Surrogate-model predictions

compound & functional & remark & result \\
\hline
Co$_{2}$MnGa(110)/LaRh$_{2}$(110) & surrogate r²SCAN+rVV10 & - & ideal work of separation (W$_{sep}$) 3.6 J/m² \\
Au(001) on top of Sn-terminated orthorhombic perovskite-type CaSnO$_{3}$(010) & surrogate r²SCAN+rVV10 & this method failed a lab check: a work of adhesion's change between two substrates & separation work 1.2 J/m² \\